Task: estimate the ML-r2SCAN+rVV10 with HSE06 band edges result for Fm-3m CdO(100) on C2/c BiVO4(110), fit 2.
Answer: valence offset (film less substrate) 0.42 eV

Q: What does ML-r2SCAN+rVV10 with HSE06 band edges give for P212121 As2O5(100) on I41/amd LuVO4(100)?
A: The valence offset (film less substrate) is -0.76 eV.

Q: What does ML-r2SCAN+rVV10 with HSE06 band edges give for R-3m CuAlO2(01-12) on R-3m LaCuO2(01-12)?
A: The valence offset (film less substrate) is 0.64 eV.

Q: What does ML-r2SCAN+rVV10 with HSE06 band edges give for a K₂Se(110)/Si(100) junction, fit 2?
A: The valence offset (film less substrate) is -1.82 eV.

Q: What does ML-r2SCAN+rVV10 with HSE06 band edges give for a Ba₃As₂O₈(011̄2)/Cu₃TaSe₄(110) junction?
A: The valence offset (film less substrate) is -2.76 eV.

Q: What does ML-r2SCAN+rVV10 with HSE06 band edges give for an Au₂O₃(010)/CuGaO₂(011̄2) junction?
A: The valence offset (film less substrate) is -0.48 eV.

Task: estimate the ML-r2SCAN+rVV10 with HSE06 band edges result for a Sm₂O₂Se(011̄1)/triclinic HfZrO₄(001) [baddeleyite (001)] junction (remark: 4f levels left out).
Answer: valence offset (film less substrate) 2.18 eV

Q: What does ML-r2SCAN+rVV10 with HSE06 band edges give for a KPrO₂(101̄4)/ZnSiAs₂(110) junction (remark: 4f levels left out)?
A: The valence offset (film less substrate) is -1.41 eV.

Q: What does ML-r2SCAN+rVV10 with HSE06 band edges give for a Na₄OI₂(001)/Rb₂Se(110) junction?
A: The valence offset (film less substrate) is -0.79 eV.

Q: What does ML-r2SCAN+rVV10 with HSE06 band edges give for a BaO(100)/CuCrO₂(11̄02) junction?
A: The valence offset (film less substrate) is -0.68 eV.

Task: estimate the ML-r2SCAN+rVV10 with HSE06 band edges result for F-43m BP(110) on Fd-3m Si(110), fit 3.
Answer: valence offset (film less substrate) -0.09 eV

Task: estimate the ML-r2SCAN+rVV10 with HSE06 band edges result for a BeSe(110)/ZnSe(100) junction.
Answer: valence offset (film less substrate) -0.59 eV

Q: What does ML-r2SCAN+rVV10 with HSE06 band edges give for P41212 TeO2(100) on Cmcm Sr3Sn2O7(100)?
A: The valence offset (film less substrate) is 0.20 eV.

Task: estimate the ML-r2SCAN+rVV10 with HSE06 band edges result for a Th₂N₂Te(103)/Ag₄SiO₄(111) junction.
Answer: valence offset (film less substrate) 1.22 eV

Q: What does ML-r2SCAN+rVV10 with HSE06 band edges give for a Ho₂O₂Se(011̄1)/Sc₂Si₂O₇(010) junction (remark: 4f levels left out)?
A: The valence offset (film less substrate) is 2.75 eV.

Task: estimate the ML-r2SCAN+rVV10 with HSE06 band edges result for a tetragonal BaTiO₃(100)/PdP₂O₆(010) junction.
Answer: valence offset (film less substrate) 1.53 eV

Q: What does ML-r2SCAN+rVV10 with HSE06 band edges give for a Ca₃WO₆(001)/AlF₃(101̄4) junction?
A: The valence offset (film less substrate) is 3.24 eV.

Task: estimate the ML-r2SCAN+rVV10 with HSE06 band edges result for a ZrSe₃(001)/RuAs₂(101) junction.
Answer: valence offset (film less substrate) -0.25 eV

Task: estimate the ML-r2SCAN+rVV10 with HSE06 band edges result for a KCuO₂(010)/BaZrO₃(100) junction.
Answer: valence offset (film less substrate) -0.67 eV

Task: estimate the ML-r2SCAN+rVV10 with HSE06 band edges result for a RbLuS₂(0001)/MnF₂(101) junction.
Answer: valence offset (film less substrate) 3.94 eV

Q: What does ML-r2SCAN+rVV10 with HSE06 band edges give for an OsP₂(010)/NaBiO₃(0001) junction?
A: The valence offset (film less substrate) is 1.51 eV.

Task: estimate the ML-r2SCAN+rVV10 with HSE06 band edges result for a CdAs₂(100)/B(101̄1) junction.
Answer: valence offset (film less substrate) -0.47 eV

Task: estimate the ML-r2SCAN+rVV10 with HSE06 band edges result for an AlGa₃N₄(010) [wurtzite (11-20)]/HfSe₃(001) junction.
Answer: valence offset (film less substrate) -0.40 eV

Q: What does ML-r2SCAN+rVV10 with HSE06 band edges give for a MgS(100)/B(112̄0) junction?
A: The valence offset (film less substrate) is -2.79 eV.